A fitted model's guesses for real and hypothetical materials (not first-principles results).

With ML-DFT (r2SCAN), we obtain for SrCa3Ti4O12 (Pm) an estimated band gap of 2.7 eV.

Calculations on La₂TiN₃ (C2/c, #15) with ML-DFT (r2SCAN) yield a bulk modulus of 127 GPa.

Calculations on Pt6Mg5 (C2/c) with ML-DFT-PBEsol yield a shear modulus of 58 GPa.

With ML-r2SCAN+rVV10, we obtain for the (22-1) surface of Cs5YSc2SnTe10 (P21) a surface energy of 0.3 J/m2.